Machine-learning estimates, not calculations

formula  method  remark  result
HoTe (100) on cubic ZnS (110)  ML-r2SCAN+rVV10  this method failed a lab check: work of separation  work per unit area to separate the interface into two free surfaces 0.6 J/m^2
NiF2 (100) on BiAlO3 (11-20)  ML-r2SCAN+rVV10  -  work per unit area to separate the interface into two free surfaces 1.9 J/m^2
SrO (100) on InSbS3 (001)  ML-r2SCAN+rVV10  -  work per unit area to separate the interface into two free surfaces 0.5 J/m^2
film of Ni (111) on NaTaO3 (010)  ML-r2SCAN+rVV10  this method failed a lab check: a work of adhesion's change between two substrates  reversible work per unit area to separate the interface into two free surfaces 0.8 J/m^2
Bi2O2Se (101) on MgBr2 (0001)  ML-r2SCAN+rVV10  -  work per unit area to separate the interface into two free surfaces 0.2 J/m^2
CoSi2 (110) on SrTiO3 (110)  ML-r2SCAN+rVV10  this method failed a lab check: work of separation  work per unit area to separate the interface into two free surfaces 1.8 J/m^2
GdVO4 (100) on TbAsO4 (100)  ML-r2SCAN+rVV10  -  work per unit area to separate the interface into two free surfaces 1.7 J/m^2
PtCoO2 (0001) on WSi2 (110)  ML-r2SCAN+rVV10  -  work per unit area to separate the interface into two free surfaces 5.7 J/m^2
CoSn (20-21) on NbRh3 (111)  ML-r2SCAN+rVV10  -  work per unit area to separate the interface into two free surfaces 3.8 J/m^2
Immm CsS(011) on P21 HfZrO4(10-2) [ferroelectric hafnia (210)]  ML-r2SCAN+rVV10  -  work per unit area to separate the interface into two free surfaces 1 J/m^2
ZrTe2 (0001) on Ag2GeS3 (100)  ML-r2SCAN+rVV10  this method failed a lab check: work of separation  work per unit area to separate the interface into two free surfaces 0.3 J/m^2
YGa2 (10-11) on Al (111)  ML-r2SCAN+rVV10  -  work per unit area to separate the interface into two free surfaces 1.8 J/m^2
film of Pb (111) on K-ended KMgF3 (001)  ML-r2SCAN+rVV10  this method failed a lab check: a work of adhesion's change between two substrates  reversible work per unit area to separate the interface into two free surfaces 0.2 J/m^2
Pd2B (101) on BP (110)  ML-r2SCAN+rVV10  this method failed a lab check: work of separation  work per unit area to separate the interface into two free surfaces 1.8 J/m^2
P4/mmm CuAu(110) on P-4m2 AlInP2(112) [zincblende (110)]  ML-r2SCAN+rVV10  this method failed a lab check: work of separation  work per unit area to separate the interface into two free surfaces 1.6 J/m^2
Hf3Te2 (001) on Pt (111)  ML-r2SCAN+rVV10  -  work per unit area to separate the interface into two free surfaces 1.3 J/m^2
AuZn (100) on PtGe (101)  ML-r2SCAN+rVV10  -  work per unit area to separate the interface into two free surfaces 2.5 J/m^2
hexagonal ZnS (10-10) on CsPbCl3 (100)  ML-r2SCAN+rVV10  -  work per unit area to separate the interface into two free surfaces 0.5 J/m^2
La2Hf2O7 (110) on K3AuO (110)  ML-r2SCAN+rVV10  -  work per unit area to separate the interface into two free surfaces 0.9 J/m^2
film of Mg (0001) on polar orthorhombic hafnia-type ZrO2 (100)  ML-r2SCAN+rVV10  this method failed a lab check: a work of adhesion's change between two substrates  reversible work per unit area to separate the interface into two free surfaces 1 J/m^2
HgIn (10-14) on CrN (100)  ML-r2SCAN+rVV10  this method failed a lab check: work of separation  work per unit area to separate the interface into two free surfaces 0.9 J/m^2
tetragonal BaTiO3 (100) on Sc4C3 (110)  ML-r2SCAN+rVV10  -  work per unit area to separate the interface into two free surfaces 2.8 J/m^2
MgPd (110) on Cu3NbSe4 (110)  ML-r2SCAN+rVV10  this method failed a lab check: work of separation  work per unit area to separate the interface into two free surfaces 1.2 J/m^2
Bi2Al4O9 (100) on KBr (110)  ML-r2SCAN+rVV10  -  work per unit area to separate the interface into two free surfaces 0.5 J/m^2